README: all listed values are machine-learned estimates of what the stated method would give and should not be cited as calculations or measurements. Some random noise has been added.

Note that the surrogate HSE06 pair binding energy for neutral defects (> 0 is attractive) for a P vacancy next to Zr replacing Ga in zinc-blende GaP is 1.82 eV.
Question: For the nearest-neighbour pair of one C atom in place of a host S atom and Mn occupying one Mo site in MoS₂ monolayer, what is the binding energy (cost of moving the two defects far apart, all species neutral) in surrogate HSE06? Answer: 1.3 eV.
This section concerns a vacancy of Hf next to C on Hf's site in monoclinic HfO2 (P21/c), whose binding energy (positive if they attract) (between neutral defects) in surrogate HSE06 is 0.60 eV.
The surrogate HSE06 value of the E$_{bind}$ for neutral defects (energy cost of separating the pair) for As on N's site next to interstitial Nb in wurtzite AlN (P63mc) is about 1.3 eV.
Surrogate HSE06 binding energy E_b (energy released on pairing) for neutral pair from neutral constituents for a defect pair of oxygen in an interstitial position and an antimony atom occupying a selenium lattice site in ZnSe: about 1.4 eV.
For Br on C's site next to Pt on Si's site in 3C-SiC (F-43m), the binding energy of the complex for neutral defects (positive means attraction) expected from surrogate HSE06 is 3.18 eV.
If you need the association energy (positive means attraction) for neutral defects for the Li(i)-Pd(i) associate in rutile titanium dioxide (P42/mnm, tetragonal), surrogate HSE06 gives 0.6 eV.
We report the surrogate HSE06 pairing energy (neutral pair from neutral constituents, > 0 is attractive) for the complex formed by interstitial Co and interstitial vanadium in tetragonal SrTiO₃ as 0.91 eV.
For a defect pair of an oxygen monovacancy and lanthanum on the strontium site in tetragonal strontium titanium oxide (I4/mcm), the binding energy (positive if they attract) (between neutral defects) expected from surrogate HSE06 is -0.03 eV.
[surrogate HSE06] The binding energy (positive if they attract) (between neutral defects) for interstitial O adjacent to an interstitial Zr atom (Oᵢ–Zrᵢ) in cassiterite (SnO₂) is about 3.27 eV.
Going by surrogate HSE06, the pair binding energy for neutral defects (positive if bound) for the vacancy–Co complex (V_{Zn}–Co_{Zn}) in B4 ZnO should be 2.56 eV.
